Estimated by a model fitted to DFT

ML-predicted HSE06 predicts that a complex of a Cl atom occupying an O site and In in place of one Zr atom in monoclinic ZrO2 (remark: shallow levels aren't counted) has a thermodynamic charge transition level (0/-1) from the valence band of 4.94 eV.

ML-predicted HSE06 gives Cl on C's site next to N on C's site in 4H-SiC (remark: shallow levels aren't counted) a position of the +3/+2 level above the VBM of 1.57 eV.

ML-predicted HSE06 predicts that an Ag_Ga substitution paired with Ge substituting for Ga in monoclinic Ga2O3 (remark: shallow levels aren't counted) has a +2/+1 thermodynamic level below the CBM of 3.86 eV.

ML-HSE06 gives Ca in place of one Si atom paired with a Be_i interstitial in α-quartz SiO2 (space group P3221) a binding energy (positive if they attract) (Ca_Si(-1) + Be_i(+2) → Ca_Si–Be_i(+1)) of 3.98 eV.

ML-HSE06 predicts that interstitial F paired with a K atom at an interstitial site in anatase TiO2 (remark: shallow levels aren't counted) has an energy of the +1/0 transition above the valence band top of 1.01 eV.

estimated HSE06 predicts that a complex of substitutional C on the Mg sublattice and interstitial Cr in rock-salt MgO has a neutral-state association energy of 3.28 eV.

estimated HSE06 gives a complex of a Si_In substitution and Ti replacing an In atom in CuAu-I ordered InGaAs2 (space group P-4m2) (an ordered alloy) a binding energy at E_F = the conduction band's bottom of -0.31 eV.

ML-HSE06 predicts that interstitial Mo atoms with charge +4 in wurtzite GaN has a migration barrier of 1.83 eV.

ML-predicted HSE06 predicts that the Mo_Sn-N_O complex in rutile SnO2 has a binding energy (positive if they attract) (Mo_Sn(+1) + N_O(0) → Mo_Sn–N_O(+1)) of 1.3 eV.

ML-predicted HSE06 predicts that the nearest-neighbour configuration of Mg substituting for Ge and In at a site normally held by Ge in germanium has a reaction energy gain for In_Ge(-1) + Mg_Ge(-2) + 2 h⁺ → In_Ge–Mg_Ge(-1) of 0.09 eV.

ML-predicted HSE06 gives the As_In-Se_P complex in zinc-blende InP a binding energy for E_F pinned at mid-gap of 0.35 eV.

ML-predicted HSE06 gives Au on Si's site next to interstitial Cu in silicon (remark: shallow levels aren't counted) a ε(+1/0) − E_V of 0.31 eV.

ML-HSE06 predicts that Be at an interstitial site adjacent to P on the O sublattice in alpha-Al2O3 (space group R-3c) (remark: shallow levels aren't counted) has a +5/+3 thermodynamic level below the CBM of 6.82 eV.

ML-HSE06 predicts that interstitial F next to interstitial Ni in cubic GaAs has a binding energy for all-neutral constituents of 0.72 eV.

estimated HSE06 gives the B_Zn-V_Ga complex in crystalline InGaZnO4, with Ga and Zn ordered in rows a pair binding energy (B_Zn(+1) + v_Ga(-2) → B_Zn–v_Ga(-1)) of 1.27 eV.

ML-r2SCAN gives Si(i) in charge state +4 in fluorite CaF2 an activation energy for migration of 2.45 eV.

ML-predicted HSE06 gives the nearest-neighbour pair of F on the O sublattice and an interstitial Cu atom in HfZrO4 (space group Pc) (an ordered alloy) a binding energy (positive if they attract) (F_O(0) + Cu_i(-1) → F_O–Cu_i(-1)) of 0.59 eV.

ML-estimated HSE06 gives Nb at a site normally held by Ti paired with substitutional Fe on the Ti site at nearest-neighbour distance in tetragonal SrTiO3 a charge-neutral pair binding energy of 2.55 eV.

ML-HSE06 predicts that Si on the As sublattice in the first coordination shell of Li on the B sublattice in cubic BAs (space group F-43m) has a pair binding energy at total charge -1 of 0.43 eV.

estimated HSE06 gives Ta_In + V_In complex carrying total charge -1 in In2O3 (bixbyite) a migration energy of 3.28 eV.

estimated HSE06 gives potassium replacing a hafnium atom beside a silver atom occupying a hafnium site in monoclinic HfO2 (space group P21/c) (remark: shallow levels aren't counted) a -5/-6 level relative to the VBM of 2.92 eV.

ML-predicted HSE06 gives Ta substituting for Cu directly beside B occupying one Cu site in Cu2O (space group Pn-3m) a binding energy (Fermi level at the valence band's top) of -1.63 eV.

ML-estimated HSE06 predicts that Sc on Al's site next to interstitial O in wurtzite AlN has a binding energy in the neutral charge state of 0.52 eV.

ML-estimated HSE06 predicts that Cl on S's site next to Mg on Mo's site in bulk 2H-MoS2 (remark: shallow levels aren't counted) has a 0/-1 transition level relative to the CBM (downward) of 1.24 eV.

ML-predicted r2SCAN gives substitutional Pd on the C sublattice diffusing with a C vacancy in rock-salt TiC a diffusion barrier of 4.27 eV.

ML-HSE06 gives the I_N-O_N pair in hexagonal BN (remark: shallow levels aren't counted) a E(0/-1) − E_VBM of 4.94 eV.

ML-predicted HSE06 predicts that the Hf_W-V_S complex in 2H-WS2 (space group P63/mmc) has a binding energy for all-neutral constituents of 0.35 eV.

surrogate HSE06 gives the 1NN complex of F on the O sublattice with Zn at an interstitial site in wurtzite ZnO (remark: shallow levels aren't counted) a location of ε(+3/+1) above the valence band edge of 2.13 eV.

ML-estimated HSE06 gives Li on Si's site next to interstitial Cl in zircon-type ZrSiO4 a binding energy for Li_Si(-3) + Cl_i(0) → Li_Si–Cl_i(-3) of 1.11 eV.

surrogate HSE06 predicts that Mo(i) carrying total charge +2 in zinc-blende CdTe has a hopping barrier for long-range diffusion of 0.92 eV.

ML-HSE06 predicts that an extra F atom between lattice sites with one O atom in place of a host N atom as its nearest neighbour in orthorhombic Si2N2O (remark: shallow levels aren't counted) has a (0/-2) level measured from the valence band maximum of 4.9 eV.

ML-HSE06 predicts that the Sc-on-Si substitution paired with one Ag atom in place of a host Hf atom at nearest-neighbour distance in HfSiO4 (space group I41/amd) (remark: shallow levels aren't counted) has a position of the +1/0 level above the VBM of 0.52 eV.